Machine-learning estimates for materials that may not exist (not first-principles results):

- DyWO₄Br (P1̄): ML-HSE06 hybrid DFT (remark: 4f levels left out) predicted band-gap energy 3.58 eV